Machine-learning estimates, not calculations

Formula & Symmetry & Case & Theory & Remark & Result \\
\hline
4H-SiC & P63mc & As in place of one Si atom paired with S at a C site & ML-HSE06 & shallow levels aren't counted & energy of the +3/+2 transition below the conduction band bottom 1.85 eV \\
monoclinic hafnium oxide & - & interstitial copper atom paired with an interstitial vanadium atom & ML-HSE06 & - & complex binding energy (energy cost of separating the pair) for Cu$_{i}^{+}$ + vanadium$_{i}^{2+}$ → (Cu$_{i}$-vanadium$_{i}$)$^{3+}$ -0.08 eV \\
Al2O3 & R-3c & interstitial Fe diffusion, corundum, charge +4 & ML-estimated r2SCAN & - & migration barrier 4.2 eV \\
α-quartz SiO2 & - & Mg_Si-Cu_i pair & estimated HSE06 & shallow levels aren't counted & ε(+2/+1) measured down from the conduction band edge 7.41 eV \\